Estimates from a network trained on simulations for possibly hypothetical materials (not calculations).

| compound | theory | remark | conduction-edge offset (barrier for electrons) [eV] |
|---|---|---|---|
| a-Ti0.9Ta0.1O2.05 in contact with 4H-SiC | ML-r2SCAN with hybrid band edges | a learned potential made the glass; this method failed a lab check | -0.34 |